Machine-learning estimates, not calculations

{"compound": "Ag (001) deposited on Si3N4 (0001) (α-silicon nitride type)", "method": "ML-r²SCAN+rVV10", "remark": "this method failed its lab check", "separation work [J/m²]": 0.96}
{"compound": "Pb(001) on ZrSi2(001) (C49 structure)", "method": "ML-r²SCAN+rVV10", "remark": "this method has passed no lab check, and failed one on pairs that react", "separation work [J/m²]": 1.17}
{"compound": "Ca (111) deposited on TiAl-terminated antiperovskite-type Ti3AlC (111)", "method": "ML-r²SCAN+rVV10", "remark": "this method has passed no lab check, and failed one on pairs that react", "separation work [J/m²]": 2.03}
{"compound": "Cmcm Pd3Te2(010) on I4/mmm KrF2(101)", "method": "ML-r²SCAN+rVV10", "remark": "this method failed a lab check: work of separation", "ideal work of separation (W_sep) [J/m²]": 1.84}
{"compound": "CaZn2P2 (0001) with a TiSb2 (112) overlayer", "method": "ML-r²SCAN+rVV10", "remark": "this method failed a lab check: work of separation", "ideal work of separation (W_sep) [J/m²]": 0.86}
{"compound": "Ti6Ge5 (110) with a HfC (100) overlayer", "method": "ML-r²SCAN+rVV10", "ideal work of separation (W_sep) [J/m²]": 2.4}
{"compound": "ZnCN2 (110) with a CuGaSe2 (101) overlayer", "method": "ML-r²SCAN+rVV10", "ideal work of separation (W_sep) [J/m²]": 1.09}
{"compound": "AlAs (110) with a KHoS2 (10-14) overlayer", "method": "ML-r²SCAN+rVV10", "ideal work of separation (W_sep) [J/m²]": 0.69}